# ML estimates for materials that may not exist (not first-principles results)

formula  functional  remark  result
crystalline AuMo/a-ZrO2 interface  ML-r2SCAN  a learned potential made the glass  rigid work of separation 1.96 J/m2
cubic CdF2 (111)/rhombohedral CaSnF6 (01-12) interface  ML-r²SCAN+rVV10 with HSE06 band edges  -  Ev(CdF2) - Ev(CaSnF6) 1.53 eV